Rough figures, taken from calculations and perturbed at random.

Question: For Ru migration by the interstitial mechanism in YF3 (Pnma, orthorhombic, charge +1, unpaired electrons: 1), what is the upper bound on the migration barrier (in all three dimensions) in approximate DFT-r2SCAN? Answer: 2.6 eV.
Evaluating the binding energy (positive if they attract) (Ga_Ge(-1) + Ga_Ge(-1) → Ga_Ge–Ga_Ge(-2)) for a defect pair of Ga on the Ge site and Ga on the Ge site in rutile GeO₂ with approximate PBE0 gives -0.14 eV.
Approximate DFT-r2SCAN | a defect pair of Mg on the Zr site and N on the O site in monoclinic ZrO₂ | lowest energy found relative to the nearest pair (charge -3, 4.4 Å apart) | -0.2 eV
The approximate DFT-r2SCAN number for the segregation energy per defect of a (20-23) grain boundary in Ru with S in hole 1 and C in hole 3 and S for its roomy atom and its tight atom taken out is about -1.87 eV.
Our approximate PBE0 estimate of the transition level above valence band (+3/+1) for a defect pair of Ta on the Hf site and the O vacancy in ZrHfO₄ (Pc, No. 7, an ordered alloy) is about 3.88 eV.
Checked the approximate DFT-r2SCAN segregation energy (from the interior of Si0.5Ge0.5) for substitutional Bi on Ge or Si sites at the Si₀.₅Ge₀.₅/Si(001) interface (0.84×10¹⁴ per cm²) (remark: the alloy is an ordered stand-in) and got about -0.13 eV.
For the vanadium–vacancy pair moving on the Ni sublattice in NiSi₂ (Fm3̄m, No. 225, fluorite-type) (remark: The search reached its limit of time before it had tried every likely hop, so a lower path is likelier than usual; The final single points moved r2SCAN's barrier by +0.37 eV, so it depends on the k-points, or on which electronic state a run finds; In r2SCAN the search met a form with two or more host atoms on other elements' sites, 2.4 eV under the path's top), approximate DFT-r2SCAN gives the top of the highest hop in which the guest moves as about 3.16 eV.
The approximate DFT-HSE06 result for the binding energy (positive if they attract) (between neutral defects) of a vacancy of O next to a vacancy of Zn in wurtzite ZnO (P63mc) is about 3.76 eV.
Approximate DFT-HSE06 predicts the binding energy (positive if they attract) (Ga_Zr(-1) + Nb_Zr(-1) → Ga_Zr–Nb_Zr(-2)) for a defect pair of Ga on the Zr site and Nb on the Zr site in monoclinic ZrO₂ to be about -0.11 eV.
